Estimated by a model fitted to DFT

formula & space group & case & theory & remark & result \\
\hline
baddeleyite (zirconium dioxide) & - & pair made of the lithium interstitial and iodine at the oxygen position (Li(i)–I(O)) & estimated DFT-HSE06 & shallow levels aren't counted & (0/2−) CTL above the VBM 5.17 eV \\
α-quartz GeO2 & P3121 & Mn on Ge's site next to a vacancy of O & surrogate DFT-HSE06 & shallow levels aren't counted & (0/−) CTL above the VBM 3.83 eV \\